| crystal | space group | system | method | result |
|---|---|---|---|---|
| GeCON₂ | P2₁, monoclinic | at T = 300 K | ML-r2SCAN | four-phonon percentage of the total scattering rate of heat-carrying phonons 30.8 |
| Ta7Ti2Nb2B10 | C2/m | - | ML-r2SCAN | reflectance at 450 nm 46.7 % |